These calculated values have been blurred a little, so none is exact.

With the approximate dielectric-dependent hybrid with spin–orbit coupling functional, the Ec(second layer) - Ec(first layer) for β-Al0.5Ga1.5O3/β-Al0.75Ga1.25O3 on β-Al0.5Ga1.5O3(001) works out to about 0.21 eV.
For the migration barrier in the (0 0 1) plane of vacancy-mediated S diffusion on the O sublattice in tetragonal tin monoxide (doubly positive), approximate HSE06 yields 0.80 eV.
With approximate r2SCAN with hybrid band edges, the Ec(insulator) - Ec(semiconductor) for amorphous Ta0.8Si0.2O2.06N0.23 on Si3Ge (remark: a learned potential made the glass; this method failed its lab check) is 1.1 eV.
Estimated free energy of solute segregation to grain boundaries for Tl in the W matrix (T = 900 K) (approximate r2SCAN): -1.89 eV.
Using approximate HSE06, we find that the binding energy (isolated defects minus complex) for neutral pair from neutral constituents for Si on the Hf site adjacent to a H interstitial defect in ferroelectric orthorhombic hafnium oxide is 1.62 eV.
Here the metastable (-2/-3) level's depth below the conduction band minimum for Al on Si's site next to interstitial O in β-Si3N4 (P63/m) (remark: the host may rearrange around Al_Si–O_i(-3)) is given by approximate HSE06 as 3.58 eV.
As for the HfO₂–crystalline MoWC₂ interface, with 2 interfacial O atoms per nm² (remark: a learned potential made the glass; doubtful), the p-type barrier height with approximate r2SCAN with HSE06 band edges comes out at about 3.26 eV.
Evaluating the migration barrier for 3D diffusion for interstitial S (Sᵢ) diffusion in zinc blende gallium phosphide (net charge 0) with approximate HSE06 gives 0.7 eV.
Based on approximate r2SCAN+rVV10 with HSE06 band edges, the Ev(bottom layer) - Ev(top layer) for PtTeS on TiNBr (remark: this method failed a lab check: barrier for holes) is estimated at about -0.19 eV.
Next is a Bi (011̄2) contact to SnS₂ monolayer, where approximate r2SCAN+rVV10 puts the ideal work of separation (unrelaxed) at 0.2 J m⁻².
Density functional theory with approximate r2SCAN+rVV10 with HSE06 band edges puts the Ec(top layer) - Ec(bottom layer) for 1L-Bi₂Se₃/1L-GeI₂ at -1.9 eV.
